Formula	Symmetry	Theory	Result
CrPd3	I4/mmm, tetragonal	ML-r2SCAN	ħω_p 3.73 eV
Al5Fe4Ag	P4/mmm, tetragonal	ML-r2SCAN	ħω_p 3.05 eV
VAuGe	C2/m, monoclinic	ML-r2SCAN	ħω_p 2.84 eV
La6AgIn2	P-62m, hexagonal	ML-r2SCAN	ħω_p 2.06 eV
Ba2Au3In5	Ibam, orthorhombic	ML-r2SCAN	ħω_p 3.71 eV
MnNiPtIn	F-43m, cubic	ML-r2SCAN	ħω_p 6.83 eV
Y4Sn	P2_1/m, monoclinic	ML-r2SCAN	ħω_p 1.62 eV
Ti6OsO4	Cmcm	ML-r2SCAN	ħω_p 2.76 eV
Sr4SnSb	C2/c	ML-r2SCAN	ħω_p 1.57 eV
La4AuIn	P2_1/m, monoclinic	ML-r2SCAN	ħω_p 2.21 eV
BaYIr2Al4	Amm2, orthorhombic	ML-r2SCAN	ħω_p 3.69 eV
ZnAl12	R-3, rhombohedral	ML-r2SCAN	ħω_p 9.13 eV
Zr10CuIr7	P-31m, trigonal	ML-r2SCAN	ħω_p 3.04 eV
Mn2B2IrPt2	C2/m, monoclinic	ML-r2SCAN	ħω_p 3.26 eV
ScTi5Ga3Cu9Ag	Pm-3m, cubic	ML-r2SCAN	ħω_p 3.08 eV
Al9ZnPt25	Amm2, orthorhombic	ML-r2SCAN	ħω_p 3.21 eV
Ba2PtZn	Amm2, orthorhombic	ML-r²SCAN, from the Fermi surface	average plasma frequency ωp 3.16 eV
Tb2Au2Sn	P4/mbm, tetragonal	ML-r2SCAN	ħω_p 4.07 eV
LaSc2IrAu2Al3	Amm2, orthorhombic	ML-r2SCAN	ħω_p 3.32 eV
TaPdTe2	P21/c	ML-r²SCAN+rVV10	ħω_p 1.57 eV
TiRuAl2	P4/mmm, tetragonal	ML-r2SCAN	ħω_p 4.26 eV
Ti3Ni2Pt2	C2/m	ML-r2SCAN	ħω_p 2.81 eV
VCr3Mn4	Pmmm	ML-r2SCAN	ħω_p 4.46 eV
TaRhPd2	P21212	ML-r2SCAN	ħω_p 2.63 eV